Surrogate-model predictions

[ML-estimated r²SCAN+rVV10] Fm-3m Pt(111) on P3121 AlPO4(0001) (remark: this method failed a lab check: work of separation): work of separation = 1.58 J/m²
[ML-estimated r²SCAN+rVV10] TaB₂(0001)/Hf₅Ge₃(101̄0) interface: work of separation = 4.7 J/m²
[ML-estimated r²SCAN+rVV10] V₃Sn(100)/SrNbO₃(010) interface: work of separation = 2.67 J/m²
[ML-estimated r²SCAN+rVV10] BeF₂(101̄1)/PbTe(110) interface: work of separation = 0.57 J/m²
[ML-estimated r²SCAN+rVV10] RbLaO₂(101̄4)/AlP(110) interface: work of separation = 0.87 J/m²
[ML-estimated r²SCAN+rVV10] P-3m1 HfTe2(0001) on Pm-3m LaZn(111): work of separation = 1.2 J/m²
[ML-estimated r²SCAN+rVV10] R-3m RbDyS2(11-20) on Pnma SnS(100): work of separation = 0.53 J/m²
[ML-estimated r²SCAN+rVV10] ScS(100)/YScO₃(100) interface (remark: this method failed a lab check: work of separation): work of separation = 1.05 J/m²
[ML-estimated r²SCAN+rVV10] Pm-3m NiAl(110) on F-43m BAs(100) (remark: this method failed a lab check: work of separation): work of separation = 2.19 J/m²
[ML-estimated r²SCAN+rVV10] MoN(112̄0)/V₃Si(111) interface: work of separation = 4.61 J/m²
[ML-estimated r²SCAN+rVV10] Pm-3m Sc3InN(100) on Fd-3m Gd2Ti2O7(100) (remark: this method failed a lab check: work of separation): work of separation = 2.21 J/m²
[ML-estimated r²SCAN+rVV10] PtGe(001)/InSbS₃(001) interface (remark: this method failed a lab check: work of separation): work of separation = 0.62 J/m²
[ML-estimated r²SCAN+rVV10] Zr(0001)–TaN(001) (rock salt type) interface (remark: this method has passed no lab check, and failed one on pairs that react): work of separation = 3.26 J/m²
[ML-estimated r²SCAN+rVV10] CoAl(110)–zircon-structured ScPO₄(100) interface (remark: this method failed a lab check: a work of adhesion's change between two substrates): work of separation = 0.62 J/m²
[ML-estimated r²SCAN+rVV10] TiSi₂(021) (Cmcm)/YB₂(112̄0) interface: work of separation = 2.37 J/m²
[ML-estimated r²SCAN+rVV10] Ti₂N(110)/HfGeO₄(112) interface (remark: this method failed a lab check: work of separation): work of separation = 3.61 J/m²